Estimates for ideal, clean interfaces

rhodium monotelluride (10-10)/indium monosulfide (100) / estimated r2SCAN+rVV10 (remark: this method failed a lab check: work of separation) / work of separation 0.41 J/m²
tantalum nitride (10-10) [P-6m2]/Cu2CdGeTe4(110) / estimated r2SCAN+rVV10 (remark: this method failed a lab check: work of separation) / work of separation 0.74 J/m²
chromium tetraboride (001)/HfIr3(111) / estimated r2SCAN+rVV10 / work of separation 5.2 J/m²
zirconium silicon sulfide (001)/scandium trialuminide (100) / estimated r2SCAN+rVV10 / work of separation 1.29 J/m²
Fddd TiGe2(001) on Fm-3m K2Te(111) / estimated r2SCAN+rVV10 (remark: this method failed a lab check: work of separation) / work of separation 0.36 J/m²
Pca21 HfO2(210) on Cmc21 Si2N2O(100) / estimated r2SCAN+rVV10 / work of separation 3.31 J/m²
R-3m Bi4Se3(0001) on C2/m NbSb2(20-1) / estimated r2SCAN+rVV10 / work of separation 0.54 J/m²
molybdenum digermanide (001)/cobalt monosilicide (110) / estimated r2SCAN+rVV10 / work of separation 3.62 J/m²
SrPd5(0001)/rhodium trifluoride (0001) / estimated r2SCAN+rVV10 (remark: this method failed a lab check: work of separation) / work of separation 2.6 J/m²
HfSiS(001)/cubic copper(I) iodide (110) / estimated r2SCAN+rVV10 (remark: this method failed a lab check: work of separation) / work of separation 0.25 J/m²
hafnium diboride (0001)/ditungsten boride (211) / estimated r2SCAN+rVV10 / work of separation 6.04 J/m²
I4/mcm Co2B(110) on Fm-3m Ag(110) / estimated r2SCAN+rVV10 / work of separation 2.75 J/m²
hexagonal boron nitride (0001)/scandium aluminate (110) / estimated r2SCAN+rVV10 / work of separation 0.45 J/m²
lithium fluoride (110) (rock salt structure) covered by gold(111) / estimated r2SCAN+rVV10 (remark: this method failed a lab check: a work of adhesion's change between two substrates) / work of separation 0.45 J/m²
Hf3Ge2(100)/YAg(111) / estimated r2SCAN+rVV10 / work of separation 2.68 J/m²
discandium carbide (0001)/sodium yttrium sulfide (0001) / estimated r2SCAN+rVV10 (remark: this method failed a lab check: work of separation) / work of separation 0.33 J/m²
scandium diboride (10-11)/chromium(100) / estimated r2SCAN+rVV10 / work of separation 3.52 J/m²
cadmium telluride (100)/lead chlorofluoride (001) / estimated r2SCAN+rVV10 / work of separation 0.2 J/m²
Im-3m Na(110) on I4/mcm Mo2B(211) / estimated r2SCAN+rVV10 / work of separation 1.43 J/m²
Pnma GeS(100) on Pnma SrH2(001) / estimated r2SCAN+rVV10 / work of separation 0.46 J/m²
R-3c NdAlO3(11-20) on Fd-3m Si(110) / estimated r2SCAN+rVV10 / work of separation 1.82 J/m²
Cmc21 WP2(010) on Fm-3m NaBr(110) / estimated r2SCAN+rVV10 (remark: this method failed a lab check: work of separation) / work of separation 0.23 J/m²
PtSn(10-11)/cadmium chloride (0001) / estimated r2SCAN+rVV10 (remark: this method failed a lab check: work of separation) / work of separation 0.42 J/m²
AlGaN2(010) [wurtzite (10-10)]/magnesium germanium nitride (100) / estimated r2SCAN+rVV10 / work of separation 3.75 J/m²